Surrogate-model predictions for real and hypothetical materials (not calculations)

Q: What does ML-r²SCAN give for Te and In on each other's sites in BiInTe [Pnma] (charge: 0)?
A: The antisite pair formation energy (nearby sites) is 2.22 eV.

Q: What does ML-r²SCAN give for melt-quenched amorphous Y0.82Hf0.11Ti0.07Ox (remark: a learned potential made the glass)?
A: The total dielectric constant (electronic + ionic) is 19.4.

Task: estimate the ML-r²SCAN result for the HfGe2–Si(110) interface, with Zr segregated at the interface.
Answer: interfacial energy γ 0.33 J/m²

Task: estimate the ML-r²SCAN result for crystalline W3NbC4 in contact with a-ZrO2, with 4.5 interfacial O atoms per nm² (remark: a learned potential made the glass).
Answer: work per unit area to separate the interface without relaxation 3.24 J/m²